# Properties predicted by machine learning (not simulated directly)

Formula  Space group  System  Method  Migration barrier [eV]
Co2ZrTiO6  I4mm, tetragonal  vacancy-mediated cobalt self-diffusion, ion charge: 2, path: the easiest  ML-r²SCAN on a learned potential's paths  1.0